* RhSbAs in P2_1/c: ML-HSE06 predicted E_g (with SOC) 0.52 eV